Machine-learning estimates for real and hypothetical materials

Task: estimate the ML-r²SCAN with HSE06 band edges result for Mo5Si3 on ZnO(000-1) (remark: this method failed a lab check).
Answer: n-type Schottky barrier height -0.08 eV

Q: What does ML-r²SCAN with HSE06 band edges give for GdSi2 on ZnS(001) (remark: this method failed a lab check; 4f levels left out)?
A: The n-type Schottky barrier height is 1.06 eV.

Task: estimate the ML-r²SCAN with HSE06 band edges result for Sc2Pt on AlGaN2(0001) (remark: this method failed a lab check).
Answer: n-type Schottky barrier height 1.07 eV

Task: estimate the ML-r²SCAN with HSE06 band edges result for the Mo3Ga/GaSb(100) interface (remark: this method failed a lab check).
Answer: n-type Schottky barrier height 0.45 eV

Q: What does ML-r²SCAN with HSE06 band edges give for the ScAg/Ge(110) interface (remark: this method failed a lab check)?
A: The n-type Schottky barrier height is 0.45 eV.

Task: estimate the ML-r²SCAN with HSE06 band edges result for the MnSi/O-terminated diamond(111) interface (remark: this method failed a lab check).
Answer: n-type Schottky barrier height 2.86 eV

Q: What does ML-r²SCAN with HSE06 band edges give for the K/diamond(100) interface (remark: this method failed a lab check)?
A: The n-type Schottky barrier height is 3.95 eV.

Task: estimate the ML-r²SCAN with HSE06 band edges result for CrB on H-terminated diamond(111) (remark: this method failed a lab check).
Answer: n-type Schottky barrier height 4.75 eV

Q: What does ML-r²SCAN with HSE06 band edges give for the V3Si/β-Ga2O3(100) interface (remark: this method failed a lab check)?
A: The n-type Schottky barrier height is 0.22 eV.

Q: What does ML-r²SCAN with HSE06 band edges give for ErBi on AlGaSb2(110) (remark: this method failed a lab check; 4f levels left out)?
A: The n-type Schottky barrier height is 0.46 eV.

Task: estimate the ML-r²SCAN with HSE06 band edges result for the LaIr2/GaN(0001) interface (remark: this method failed a lab check).
Answer: n-type Schottky barrier height 0.86 eV

Task: estimate the ML-r²SCAN with HSE06 band edges result for TaAl3 on Ge(001) (remark: this method failed a lab check).
Answer: n-type Schottky barrier height 0.49 eV

Q: What does ML-r²SCAN with HSE06 band edges give for the SrGe/AlGaN2(10-10) interface (remark: this method failed a lab check)?
A: The n-type Schottky barrier height is 1.61 eV.

Task: estimate the ML-r²SCAN with HSE06 band edges result for the Rh2Sn/CdSe(000-1) interface (remark: this method failed a lab check).
Answer: n-type Schottky barrier height 0.19 eV

Q: What does ML-r²SCAN with HSE06 band edges give for the La5Si3/β-Ga2O3(001) interface (remark: this method failed a lab check)?
A: The n-type Schottky barrier height is -0.09 eV.

Task: estimate the ML-r²SCAN with HSE06 band edges result for the MoRh3/InGaP2(001) interface (remark: this method failed a lab check).
Answer: n-type Schottky barrier height 0.85 eV